Ta4ZnFeO12 [P1] by ML-r2SCAN+U and HSE06 -> electronic zero-frequency reflectivity R(0) 0.138
Mn2SeO [Cm] by ML-hybrid DFT (HSE06) -> electronic zero-frequency reflectivity R(0) 0.158
Na4SiO4 [P2_1/c] by ML-hybrid DFT (HSE06) -> electronic zero-frequency reflectivity R(0) 0.0436
SrCaIn4Te10 [P2_1/c] by ML-DFT (r2SCAN) -> electronic zero-frequency reflectivity R(0) 0.290
Al2Co3F8 [P-1] by ML-hybrid DFT (HSE06) -> electronic zero-frequency reflectivity R(0) 0.0535
MgTiMoO6 [P312] by ML-PBEsol+U -> electronic zero-frequency reflectivity R(0) 0.176
Ge2TiSe6 [C2/c] by ML-r2SCAN and r2SCAN+rVV10 -> electronic zero-frequency reflectivity R(0) 0.259
Ba2MnSn2O8 [C2/m] by ML-hybrid DFT (HSE06) -> electronic zero-frequency reflectivity R(0) 0.106
FeSF6 [P-1] by ML-hybrid DFT (HSE06) -> electronic zero-frequency reflectivity R(0) 0.0383
SrMnZn2Rh4S10 [F-43m] by ML-hybrid DFT (HSE06) -> electronic zero-frequency reflectivity R(0) 0.243
K6Li3Ga6Fe2H33 [Cm] by ML-DFT (r2SCAN) -> electronic zero-frequency reflectivity R(0) 0.073
Ba3Al3P5 [R-3c] by ML-r2SCAN and r2SCAN+rVV10 -> electronic zero-frequency reflectivity R(0) 0.210
BaCa(LuO3)F [Cm] by ML-DFT (r2SCAN) -> electronic zero-frequency reflectivity R(0) 0.090
V4Te7F5 [P1] by ML-r2SCAN+U and HSE06 -> electronic zero-frequency reflectivity R(0) 0.246
Na7O2(PO4) [Pna2_1] by ML-hybrid DFT (HSE06) -> electronic zero-frequency reflectivity R(0) 0.0447
Y2Sr2O5 [R3] by ML-DFT (r2SCAN) -> electronic zero-frequency reflectivity R(0) 0.096
Sn2Te3S10 [I-4] by ML-r2SCAN and r2SCAN+rVV10 -> electronic zero-frequency reflectivity R(0) 0.224
MnCo3Te4 [Cm] by ML-hybrid DFT (HSE06) -> electronic zero-frequency reflectivity R(0) 0.252
SrK2(MnO4)2F2 [P212121] by ML-hybrid DFT (HSE06) -> electronic zero-frequency reflectivity R(0) 0.0598
Mg4InBi2RhO12 [Pc] by ML-hybrid DFT (HSE06) -> electronic zero-frequency reflectivity R(0) 0.162
GeMo2S4 [C2/c] by ML-hybrid DFT (HSE06) -> electronic zero-frequency reflectivity R(0) 0.333
Ra4AtI3F4 [P1] by ML-hybrid DFT (HSE06) -> electronic zero-frequency reflectivity R(0) 0.085
BiSbF6 [Pmn2_1] by ML-hybrid DFT (HSE06) -> electronic zero-frequency reflectivity R(0) 0.0639
Sr2TmReO6 [P2_1/c] by ML-r2SCAN and HSE06 -> electronic zero-frequency reflectivity R(0) 0.146
NaPrTe2 [R-3m] by ML-r2SCAN and r2SCAN+rVV10 -> electronic zero-frequency reflectivity R(0) 0.198
MgCN3H6Br3 [C2/c] by ML-hybrid DFT (HSE06) -> electronic zero-frequency reflectivity R(0) 0.0633
Li15W4O20 [Pm-3m] by ML-hybrid DFT (HSE06) -> electronic zero-frequency reflectivity R(0) 0.109
Ag2BO2(OH) [Pnma] by ML-DFT (r2SCAN) -> electronic zero-frequency reflectivity R(0) 0.116
K2LiGaAs2 [Ibam] by ML-r2SCAN and r2SCAN+rVV10 -> electronic zero-frequency reflectivity R(0) 0.195
BiSnBSe4 [P-1] by ML-hybrid DFT (HSE06) -> electronic zero-frequency reflectivity R(0) 0.252
CrZr7O16 [P1] by ML-DFT (r2SCAN) -> electronic zero-frequency reflectivity R(0) 0.167